Machine-learning estimates, not calculations

Task: estimate the surrogate HSE06 result for In_Si–V_Si pair in the 0 charge state in SiC in F-43m (3C).
Answer: hopping barrier for long-range diffusion 6.41 eV

Q: What does estimated r2SCAN give for interstitially diffusing As, q = +3 in GeO2 (rutile)?
A: The migration enthalpy is 1.87 eV.

Task: estimate the estimated r2SCAN result for Pd migration by the vacancy mechanism in TaN in P-6m2 (WC-type, on N's site, paired with a vacancy of N).
Answer: migration energy 4.58 eV

Task: estimate the ML-HSE06 result for S on the P site paired with a P vacancy with charge -2 in zinc-blende InP.
Answer: long-range migration barrier 2.42 eV

Task: estimate the estimated r2SCAN result for vacancy-mediated As diffusion in GaP in F-43m (zinc-blende, on Ga's site, paired with a vacancy of Ga, charge -1).
Answer: kinetic barrier to long-range diffusion 2.53 eV

Task: estimate the ML-r2SCAN result for Ca_B with a neighbouring V_B in the -4 charge state in BN in F-43m (zinc-blende).
Answer: activation energy for migration 3.56 eV

Q: What does ML-r2SCAN give for interstitial Sn atoms, q = +4 in ZrO2 (tetragonal)?
A: The rate-limiting migration barrier is 2.66 eV.

Q: What does ML-predicted r2SCAN give for Pt on interstitial sites [0] in In2O3 (bixbyite)?
A: The migration barrier is 1.42 eV.

Q: What does ML-estimated r2SCAN give for migration of interstitial helium in Ga2O3 in C2/m (β-phase, charge 0)?
A: The migration barrier is 0.58 eV.

Q: What does ML-estimated r2SCAN give for the -1 state of Ag in interstitial configuration in Si2N2O (orthorhombic)?
A: The migration barrier is 0.54 eV.

Task: estimate the ML-estimated r2SCAN result for Hf migration by the interstitial mechanism in SiO2 in P3221 (α-quartz, charge +1).
Answer: migration enthalpy 0.88 eV

Q: What does surrogate HSE06 give for the interstitial Se atom in charge state +2 in HfSiO4 (zircon-type)?
A: The migration barrier is 0.79 eV.

Task: estimate the estimated HSE06 result for Au(i)(-1) in zinc-blende AlAs.
Answer: activation energy for migration 0.8 eV

Task: estimate the estimated r2SCAN result for Re_C–V_C pair, q = +2 in C in Fd-3m (diamond-cubic).
Answer: kinetic barrier to long-range diffusion 8.38 eV

Q: What does ML-predicted r2SCAN give for interstitially diffusing Te with charge 0 in zinc-blende GaAs?
A: The rate-limiting migration barrier is 0.92 eV.

Task: estimate the ML-estimated r2SCAN result for interstitial Br atoms in the +3 charge state in La2O3 (hexagonal).
Answer: migration energy 1.63 eV

Q: What does surrogate HSE06 give for Te substituting O and migrating via a O vacancy in charge state 0 in ZrSiO4 (zircon-type)?
A: The diffusion barrier is 4.45 eV.

Task: estimate the surrogate HSE06 result for As migration by the vacancy mechanism in AlN in P63mc (wurtzite, on N's site, paired with a vacancy of N, charge +3).
Answer: migration barrier 3.58 eV

Task: estimate the ML-estimated r2SCAN result for interstitial Ni atoms with charge +1 in Si (diamond-cubic).
Answer: migration energy 0.17 eV

Task: estimate the ML-estimated r2SCAN result for Fe migration by the interstitial mechanism in TiO2 in I41/amd (anatase, charge +1).
Answer: kinetic barrier to long-range diffusion 0.81 eV

Task: estimate the ML-HSE06 result for the +4 state of Mo atom at an interstitial site in InGaAs2 in P-4m2 (ordered zinc-blende).
Answer: migration energy 1.42 eV

Q: What does surrogate r2SCAN give for C on interstitial sites carrying total charge 0 in ZnTe (zinc-blende)?
A: The migration barrier is 0.63 eV.

Task: estimate the ML-r2SCAN result for Co interstitial in charge state +1 in SiGe (ordered zinc-blende).
Answer: migration barrier 0.57 eV

Q: What does estimated HSE06 give for Zr atom at an interstitial site in charge state +2 in rhombohedral LiTaO3?
A: The hopping barrier for long-range diffusion is 1.93 eV.